Machine-learning estimates (not calculations):

The Ir–Sc exchange defect in ScIrTe (space group P-62m) (charge: 0) was studied in ML-r²SCAN, where its swap energy ΔE_swap for two nearby atoms equals 2.90 eV.
Within ML-r²SCAN, Mo and Sc on each other's sites in Sc2MoO6 (space group C2/c) (charge: 0) is found to have a swap energy ΔE_swap for two nearby atoms of 1.71 eV.
Within ML-r²SCAN, the Fe–N exchange defect in diiron nitride (Fe2N) (space group Pnma) (charge: 0) is found to have a swap energy ΔE_swap for two nearby atoms of 5.03 eV.
Within ML-r²SCAN, the Tl–Sr exchange defect in TlSr2IO6 (space group R3) (charge: 0) is found to have a swap energy ΔE_swap for two nearby atoms of 0.62 eV.
Within ML-r²SCAN, C and In on each other's sites in YC2In (space group Pmma) (charge: 0) is found to have a swap energy ΔE_swap for two nearby atoms of 4.42 eV.
The As–Al exchange defect in KAl2GeAs (space group P-3m1) (charge: 0) was studied in ML-r²SCAN+rVV10, where its swap energy ΔE_swap for two nearby atoms equals 3.11 eV.
Within ML-r²SCAN, the Ir–Si exchange defect in NbZn16Si7Ir3 (space group C2/m) (charge: 0) is found to have a swap energy ΔE_swap for two nearby atoms of 1.36 eV.
The In–Mg exchange defect in Mg5Be2Zn3In10P20 (space group P-1) (charge: 0) was studied in ML-r²SCAN, where its swap energy ΔE_swap for two nearby atoms equals 0.11 eV.